Rough figures, taken from calculations and perturbed at random

According to approximate HSE06, the Al_Si-Sb_Si complex in Si has an Eb (neutral pair from neutral constituents, positive means attraction) of 2.03 eV.
At the approximate HSE06 level, the Ca_Al-Mg_Al complex in corundum (Al2O3) shows an Eb (Ca_Al^-1 + Mg_Al^-1 → (Ca_Al-Mg_Al)^-2, positive means attraction) of 0.01 eV.
According to approximate HSE06, Sr on Hf's site next to interstitial Cu in monoclinic HfO2 [P21/c] has an Eb (Sr_Hf^-2 + Cu_i^+1 → (Sr_Hf-Cu_i)^-1, positive means attraction) of 0.71 eV.
According to approximate HSE06, the Y_Hf-Y_Hf complex in hafnium zirconium oxide (HfZrO4) [Pc, no. 7] (chemically ordered alloy) has an Eb (neutral pair from neutral constituents, positive means attraction) of 0.56 eV.
According to approximate HSE06, Ca on Al's site next to Hf on Al's site in wurtzite AlN [P63mc] has an Eb (Ca_Al^-1 + Hf_Al^+1 → (Ca_Al-Hf_Al)^0, positive means attraction) of 1.05 eV.
According to approximate HSE06, the As_N-In_Ga complex in gallium nitride (GaN) has an Eb (neutral pair from neutral constituents, positive means attraction) of -0.31 eV.
At the approximate HSE06 level, the N_P-O_P complex in gallium phosphide (GaP) shows an Eb (N_P^0 + O_P^0 → (N_P-O_P)^0, positive means attraction) of 0.2 eV.